A fitted model's guesses for known or invented materials (not calculations):

With ML-r2SCAN+rVV10, we obtain for MgCdTeO (R-3) (temperature: 300 K) a lattice component of thermal diffusivity of 1.2 mm²/s.

Calculations on I-42d CuAlSe2(110) on R-3m Bi2Te2S(0001), fit 2 with ML-r2SCAN+rVV10 with HSE06 band edges yield a band offset CBM(film) − CBM(substrate) of 1.8 eV.

Calculations on GeNBr (R3) with ML-DFT (r2SCAN) yield a ν of 0.23.

With ML-r2SCAN+rVV10, we obtain for Zn₂Ge (Fm-3m) a mean atomic volume of 18 Å³/atom.